Machine-learning estimates, not calculations

ML-predicted HSE06 run on 3C-SiC in F-43m, O on Si's site next to S on Si's site finished: charge-conserving binding energy for O_Si(0) + S_Si(0) → O_Si–S_Si(0) = 1.48 eV
ML-estimated HSE06 run on monoclinic HfO2, one Li atom in place of a host Hf atom and a single N atom replacing O on neighbouring sites finished: binding energy of the neutral pair = 4.09 eV